Properties predicted by machine learning for real and hypothetical materials (not calculations):

At the ML-r2SCAN level, NiPt2B (Pnma) shows a bare plasma frequency ω_pl of 3.96 eV.
At the ML-r2SCAN level, MgSc3Au4 (R-3m, rhombohedral) shows a bare plasma frequency ω_pl of 4.69 eV.
According to ML-r2SCAN, NiCu4Ge2 (P42/mnm) has a bare plasma frequency ω_pl of 5.26 eV.
According to ML-r2SCAN, MoRh2Pt6 (P42/mnm, tetragonal) has a bare plasma frequency ω_pl of 4.68 eV.
According to ML-r2SCAN, from the Fermi surface, V4Ag3 (P6/mmm, hexagonal) has a mean plasma frequency of 3.32 eV.
At the ML-r2SCAN level, ordered Zr0.5Ti0.5Pd3 (P4/mmm, tetragonal) shows a bare plasma frequency ω_pl of 2.44 eV.
At the ML-r2SCAN level, MoPdAl2 (I-4m2, tetragonal) shows a bare plasma frequency ω_pl of 3.31 eV.
At the ML-r2SCAN level, Pt2SnSb (P-6m2, hexagonal) shows a bare plasma frequency ω_pl of 6.46 eV.
According to ML-r2SCAN, Cs5InCd5 (P-6m2, hexagonal) has a bare plasma frequency ω_pl of 1.78 eV.
According to ML-r2SCAN, Mg13Ga2Pt (I41/amd, tetragonal) has a bare plasma frequency ω_pl of 4.12 eV.
According to ML-r2SCAN, K2CoTe3O12 (R-3m, rhombohedral) has a bare plasma frequency ω_pl of 0.99 eV.
According to ML-r2SCAN+rVV10, BaLa7As6S2 (Pmmm) has a bare plasma frequency ω_pl of 2.52 eV.
According to ML-r2SCAN, Ca3AgPPt3C2 (Amm2, orthorhombic) has a bare plasma frequency ω_pl of 3.75 eV.
According to ML-r2SCAN, In4SiTe (C2/c) has a bare plasma frequency ω_pl of 4.05 eV.
According to ML-r2SCAN, ScHf2ZrAs4 (P2/m, monoclinic) has a bare plasma frequency ω_pl of 5.07 eV.
According to ML-r2SCAN, Au4Rh2Mg (P-1) has a bare plasma frequency ω_pl of 3.95 eV.
At the ML-r2SCAN level, VFeIr6 (P4/mmm, tetragonal) shows a bare plasma frequency ω_pl of 4.82 eV.
According to ML-r2SCAN, Ti2InCuAu2Al2 (P-4m2) has a bare plasma frequency ω_pl of 3.23 eV.
At the ML-r2SCAN level, Ta6MnSiRu11 (Immm, orthorhombic) shows a bare plasma frequency ω_pl of 2.58 eV.
At the ML-r2SCAN level, Ca2IrCuSc4 (Amm2, orthorhombic) shows a bare plasma frequency ω_pl of 2.21 eV.
According to ML-r2SCAN+rVV10, CsGa2As (P4mm, tetragonal) has a bare plasma frequency ω_pl of 2.45 eV.
At the ML-r2SCAN level, YGa2Au2 (Cmc21, orthorhombic) shows a bare plasma frequency ω_pl of 4.42 eV.
At the ML-r2SCAN level, Ta6Ti (R-3, rhombohedral) shows a bare plasma frequency ω_pl of 5.02 eV.
At the ML-r2SCAN level, InTe3 (Im-3m, cubic) shows a bare plasma frequency ω_pl of 7.86 eV.